compound, space group, functional, remark, result
"glassy B2O3–Nb2O5 (83 mol% B2O3, 17 mol% Nb2O5)", -, ML-r2SCAN+rVV10, a learned potential made the glass, Young's modulus 38 GPa
GaTa4Br3O10, Cmcm, ML-hybrid DFT (HSE06), -, ε∞ 4.5
bilayer HgAt2, -, ML-r2SCAN+rVV10, this method failed a lab check, separation energy per unit area 0.23 J m⁻²
Pm-3m ScAl3(111) on I-42d CuInSe2(101), -, ML-r2SCAN+rVV10, this method failed a lab check, work of separation per unit area 1.2 J m⁻²
Hf4As3Se5, P63/mmc, ML-DFT (r2SCAN), -, K0 62 GPa
Bi3Mg6AsS12, P-1, "ML-r2SCAN, without spin-orbit coupling, averaged at 300 K, over all directions", -, mean hole effective mass mh* 1.2 m_0
"orthorhombic LaCrO3(100)/cubic BaO(100) stack, lattice match 2", -, ML-r2SCAN+rVV10, this method failed a lab check, work of separation per unit area 0.9 J m⁻²
NiRe3Ti4 (100), P4/mmm, ML-DFT (PBEsol), -, work function 4.1 eV
amorphous Te60Ti40 oxide, -, ML-DFT (r2SCAN), a learned potential made the glass, low-frequency dielectric constant 24
Fe3CuCl8, P1, ML-r2SCAN+U, -, formation enthalpy -1.0 eV per atom
monolayer WSSe (S side down) on Rh(111), -, ML-r2SCAN+rVV10 with HSE06 band edges, this method failed a lab check, n-type Schottky barrier 0.8 eV
FeZr6Ge2, P-62m, ML-DFT (r2SCAN), -, plasma frequency 2.7 eV